A fitted model's guesses for materials that may not exist (not first-principles results)

At the ML-hybrid DFT (HSE06) level, V_Rb in RbBaTiTaO6 [P63/mmc, hexagonal] (remark: further charges may be stable) shows a donor level (+/0) above E_v of 0.5 eV. At the ML-DD-RSH-CAM level, Te_S in IrPS [P213, cubic] (remark: further charges may be stable) shows a donor level (+/0) above E_v of 0.1 eV.